A machine-learned model estimated all of the following values to approximate the stated functional; they are not calculations or measurements. Some random noise has been added.

The ML-DFT-r2SCAN bulk-to-interface segregation energy for a substitutional Al atom at the boundary between Si (110) and a film of HfGe (FeB type) (remark: an idealized interface) is -1.4 eV.
Checked the ML-r²SCAN+rVV10 relaxed work of separation (impurity left on the energetically preferred surface) for Co (0001) deposited over 4.5 atoms of B per square nanometre on N-terminated MoN (112̄0) (remark: this method has passed no lab check, and failed one on pairs that react) and got about 2.69 J m-2.
Based on ML-DFT-HSE06, the binding energy of the complex for neutral defects (isolated defects minus complex) for the As–H complex (As_O–H_O) in ceria (CeO₂) is estimated at -0.3 eV.
[ML-r²SCAN+rVV10] The work of separation for the Sc (0001)/TiSi-terminated Ti₅Si₃ (0001) stack with 1.0e15 Al atoms per square centimetre between the layers (remark: this method has passed no lab check, and failed one on pairs that react) is 2.8 J m-2.
The ML-DFT-HSE06 data give the E<sub>bind</sub> (neutral defects, energy cost of separating the pair) for palladium at an interstitial site neighboring oxygen at an interstitial site in zinc-blende gallium antimonide (F-43m) as 0.20 eV.
At the ML-DFT-HSE06 level, the Eb (neutral pair from neutral constituents, positive = bound) for the scandium–barium complex (Scᵢ–Ba_Ge) in zinc-blende Si₀.₅Ge₀.₅ (alloy in an ordered configuration) is 2.90 eV.
System: a vacancy decorated with two Bi on adjacent substitutional sites in germanium with Li at an interstitial site attached; functional: ML-DFT-HSE06; sequential binding energy (energy with which the preformed neutral cluster holds one further neutral interstitial): 1.4 eV.
The work of separation (relaxed separated slabs minus the joined interface, per unit area, with the impurity on its preferred side) for Si-terminated Mo₃Si (110) covered first with F at a dose of 4.5e14 cm^-2 and then with Pb (001) (remark: this method has passed no lab check, and failed one on pairs that react), according to ML-r²SCAN+rVV10, is 0.8 J m-2.
The ML-DFT-HSE06 trap binding energy (last interstitial only, all species neutral, positive if trapped) for Ta at an interstitial site attached to a vacant site bordered by four Ga in substitutional positions in α-Ge is 3.0 eV.
Turning to the 1NN complex of a single Bi atom replacing Mo with an added Fe atom on top of the layer in 1L-MoS₂, the ML-DFT-HSE06 pair stabilization energy (energy saved by combining two neutral defects into a neutral complex) amounts to about 4.15 eV.
In the ML-DFT-HSE06 description of the Cr-Sc pair (Cr_{i}–Sc_{i}) in A-La2O3, the pair binding energy for neutral pair from neutral constituents (positive means attraction) is 0.6 eV.
ML-DFT-HSE06 binding energy of the complex for neutral defects (positive if bound) for the Te_O–Zn_La center in A-lanthanum sesquioxide: 1.6 eV.
What does ML-DFT-r2SCAN give for the interfacial dopant segregation energy of Sn on the Ge sublattice where CaGe meets Ge (001) (remark: an idealized interface)? about -0.05 eV.
The ML-DFT-r2SCAN work of separation for the Ru (0001)-on-MoO₂ (100) interface carrying Mn impurities at 3.7e14 cm⁻² (remark: not checked against measurements) is about 1.9 J m-2.
